Machine-learning estimates, not calculations

{"compound": "I41/amd Mo2N(001) on P-4m2 InGaSb2(100) [zincblende (110)]", "method": "surrogate r2SCAN+rVV10", "remark": "this method failed a lab check: work of separation", "work of interfacial separation [J m⁻²]": 1.6}
{"compound": "Ba(110)–PbO(001) interface", "method": "surrogate r2SCAN+rVV10", "remark": "this method failed a lab check: a work of adhesion's change between two substrates", "work of separation (WoS) [J m⁻²]": 0.45}
{"compound": "I-4 Ni3P(100) on top of Fd-3m C(111)", "method": "surrogate r2SCAN+rVV10", "remark": "this method failed a lab check: work of separation", "work of interfacial separation [J m⁻²]": 4.34}
{"compound": "Pm-3n Mo3Ge(111) on top of Pmmn Ag3Sn(100)", "method": "surrogate r2SCAN+rVV10", "work of interfacial separation [J m⁻²]": 2.83}
{"compound": "P6_222 NbSi2(0001) on top of Pm-3m MgAg(110)", "method": "surrogate r2SCAN+rVV10", "work of interfacial separation [J m⁻²]": 2.29}
{"compound": "Pm-3m ZrRh3(111) on top of P6_3/mmc Ta2AlC(0001)", "method": "surrogate r2SCAN+rVV10", "work of interfacial separation [J m⁻²]": 5.59}
{"compound": "F-43m BeS(111)B on R-3m CuInO2(01-12)", "method": "surrogate r2SCAN+rVV10", "work of interfacial separation [J m⁻²]": 1.36}
{"compound": "P-3m1 Co2AlSi2(01-11) on top of I4_1/amd Sn(100)", "method": "surrogate r2SCAN+rVV10", "work of interfacial separation [J m⁻²]": 1.76}
{"compound": "P6_3/mmc NbSe2(0001) on top of P6_3/mmc InGaO3(0001)", "method": "surrogate r2SCAN+rVV10", "remark": "this method failed a lab check: work of separation", "work of interfacial separation [J m⁻²]": 0.29}
{"compound": "Fm-3m BaSe(100) on top of Fm-3m CdF2(111)", "method": "surrogate r2SCAN+rVV10", "work of interfacial separation [J m⁻²]": 0.59}
{"compound": "P6/mmm BaAg5(10-10) on top of I4_1/amd TbPO4(100)", "method": "surrogate r2SCAN+rVV10", "remark": "this method failed a lab check: work of separation", "work of interfacial separation [J m⁻²]": 1.02}
{"compound": "P6_3/mmc Zr(10-10) on top of P4/mmm TaRu(101)", "method": "surrogate r2SCAN+rVV10", "work of interfacial separation [J m⁻²]": 4.14}
{"compound": "V(110)–Sn-terminated SrSnO3(010) interface", "method": "surrogate r2SCAN+rVV10", "remark": "this method failed a lab check: a work of adhesion's change between two substrates", "work of separation (WoS) [J m⁻²]": 4.65}
{"compound": "P6_3/m Nb3Te4(10-10) on top of Fm-3m PbF2(111)", "method": "surrogate r2SCAN+rVV10", "remark": "this method failed a lab check: work of separation", "work of interfacial separation [J m⁻²]": 0.84}
{"compound": "P-43m Cu3NbS4(110) on Pnma CsPbBr3(010)", "method": "surrogate r2SCAN+rVV10", "work of interfacial separation [J m⁻²]": 0.62}
{"compound": "I4/m Zr5Te4(100) on Pm-3m TmTl(110)", "method": "surrogate r2SCAN+rVV10", "work of interfacial separation [J m⁻²]": 1.25}
{"compound": "Cmc21 Rb2S3(010) on Fm-3m KF(100)", "method": "surrogate r2SCAN+rVV10", "work of interfacial separation [J m⁻²]": 0.31}
{"compound": "Fm-3m Ir(100) on P42/mnm IrO2(110)", "method": "surrogate r2SCAN+rVV10", "work of interfacial separation [J m⁻²]": 2.97}
{"compound": "Fm-3m KH(100) on top of P-43m Cu3TaSe4(100)", "method": "surrogate r2SCAN+rVV10", "work of interfacial separation [J m⁻²]": 0.87}
{"compound": "C2/c Ta6S(001) on top of Fm-3m Mg2Ge(110)", "method": "surrogate r2SCAN+rVV10", "remark": "this method failed a lab check: work of separation", "work of interfacial separation [J m⁻²]": 2.85}
{"compound": "K(110)–rutile-type GeO2(110) interface", "method": "surrogate r2SCAN+rVV10", "remark": "this method failed a lab check: a work of adhesion's change between two substrates", "work of separation (WoS) [J m⁻²]": 1.15}
{"compound": "P63/mmc Mg(10-11) on I41md NbAs(103)", "method": "surrogate r2SCAN+rVV10", "work of interfacial separation [J m⁻²]": 1.87}
{"compound": "Pm-3m MgPd(111) on top of Cmcm HfGe2(010)", "method": "surrogate r2SCAN+rVV10", "work of interfacial separation [J m⁻²]": 2.79}
{"compound": "Ir(001)–TaN-terminated tungsten carbide-type TaN(10−11) interface", "method": "surrogate r2SCAN+rVV10", "remark": "this method has passed no lab check, and failed one on pairs that react", "work of separation (WoS) [J m⁻²]": 4.65}
{"compound": "Im-3m W(100) on top of C2/m In2Si2O7(010)", "method": "surrogate r2SCAN+rVV10", "remark": "this method failed a lab check: work of separation", "work of interfacial separation [J m⁻²]": 3.19}
{"compound": "P6_3/mmc NiSb(10-10) on top of I4_1md NbAs(001)", "method": "surrogate r2SCAN+rVV10", "work of interfacial separation [J m⁻²]": 2.64}
{"compound": "R-3m Bi3Se4(0001) on top of P-3m1 SrMg2As2(0001)", "method": "surrogate r2SCAN+rVV10", "remark": "this method failed a lab check: work of separation", "work of interfacial separation [J m⁻²]": 0.59}
{"compound": "P4_2/mnm MoO2(001) on top of Pnna GeAsSe(001)", "method": "surrogate r2SCAN+rVV10", "remark": "this method failed a lab check: work of separation", "work of interfacial separation [J m⁻²]": 0.89}
{"compound": "Pm-3m TiRe(111) on Fm-3m Al(100)", "method": "surrogate r2SCAN+rVV10", "work of interfacial separation [J m⁻²]": 4.92}
{"compound": "C2/m BiS2(10-1) on Fm-3m MgO(100)", "method": "surrogate r2SCAN+rVV10", "work of interfacial separation [J m⁻²]": 0.48}
{"compound": "Pm-3m YbHg(110) on top of I4_1/amd TiO2(101)", "method": "surrogate r2SCAN+rVV10", "remark": "this method failed a lab check: work of separation", "work of interfacial separation [J m⁻²]": 1.86}
{"compound": "Im-3m Nb(110) on top of Fddd RuGa2(001)", "method": "surrogate r2SCAN+rVV10", "remark": "this method failed a lab check: work of separation", "work of interfacial separation [J m⁻²]": 4.17}